Estimates, from a fitted model

For each compound: ML-estimated refractive index; ML-estimated mean atomic volume [Å³]
BaLaFe₀.₉Ga₀.₁CuO₅.₄₉ 2.51 12.7
La2Ti2Se7 3.44 24
Ca₂PBr 2.34 27
Pt(CSb)2 3.69 18.6
Rb₂CuH₄Br₄O₂ 1.71 20
Na₅NBr₂ 1.82 24
P2₁2₁2₁ Li₃B₆IO₁₀ 1.63 11.3
BaMg(GeO₃)₂ 1.76 13.8
CsCoBr₃ 1.83 31
NaTiPO₅ 1.86 11.7
Ga2Al5As7 3.03 23
Ag₂SrTiO₄ 2.24 14.3
SrSm₂Fe₄O₁₀ 2.32 12.0
Pbam AgPF₄ 1.47 14.9
HgBr₀.₉I₀.₁ 2.23 31
KNdNCl₃O₃ 1.65 20
KBe2ScO3F2 1.59 12.5
Ag2TeO4 2.12 14.0
P63mc Y0.08Al0.92N 2.16 10.9
P2₁/c RbGaI₄ 1.95 44
Mg₀.₀₆₃Zr₀.₀₆₃Al₀.₈₇₄N₀.₉₅O₀.₀₅ 2.14 10.8
RhScO₃ 2.78 10.4
Cs₂TlTbF₆ 1.54 22
CaBa(GeO₃)₂ 1.78 14.6